# Neural-network predictions (not calculations)

CsPbPuCl6 (P1) / ML-r2SCAN+rVV10 / predicted VBM–CBM gap 1.12 eV
NaReO2F4 (P-421m) / ML-DFT (r2SCAN) / predicted VBM–CBM gap 3.85 eV
Mg4Sc12Si4W3 (R3m) / ML-DFT (r2SCAN) / predicted VBM–CBM gap 0.00 eV
YRh(BO3)2 (R-3) / ML-DFT (r2SCAN) / predicted VBM–CBM gap 2.29 eV
Y6ZnGa3Hg4Pd10 (Imm2) / ML-DFT (r2SCAN) / predicted VBM–CBM gap 0.00 eV
MgRuN2 (I41/amd) / ML-DFT (r2SCAN) / predicted VBM–CBM gap 0.00 eV
TaPd12Si3 (Im-3m) / ML-DFT (r2SCAN) / predicted VBM–CBM gap 0.00 eV
potassium molybdate (Fd-3m) / ML-r2SCANh / predicted VBM–CBM gap 5.93 eV
Sr18V12O35 (P1) / ML-r2SCAN+U / predicted VBM–CBM gap 0.56 eV
Mg3CaPa2N6 (Pmn21) / ML-DFT (r2SCAN) / predicted VBM–CBM gap 2.13 eV
KLa2AgO4 (P-3m1) / ML-r2SCAN+U / predicted VBM–CBM gap 3.45 eV
Re6Ag3Sn6Sb9P8 (Immm) / ML-DFT (r2SCAN) / predicted VBM–CBM gap 0.08 eV